Estimates, from a fitted model

For each compound: ML-estimated band gap energy [eV]; ML-estimated formation enthalpy [eV per atom]
Gd2Cl4S = 4.5, -2.6
EuGeO3 = 2.2, -2.6
Sr0.08Ba0.92B6 [Pm-3m, No. 221] = 2.3, -0.49
Cs6Na2Bi2CuCl16 = 2.2, -1.8
WSe1.3S0.7 = 1.8, -0.73
Ca2SiTe2Se2 = 1.8, -1.3
Sr2SmTaO6 = 4.4, -3.4
CuSb2MoO7 = 1.7, -1.5
GeSb4Te6.58Se0.42 = 0.42, -0.16
KHfAgTe3 = 0.72, -0.9
Ga0.39In0.61P = 1.8, -0.42
AlN0.9O0.1 = 5.7, -1.8
V0.89Co0.11O2 = 1.3, -2.4
Fe2O5 = 0.68, -1.1
KCdSiO3F = 5.2, -2.6
EuAg2SiSe4 = 2.0, -0.9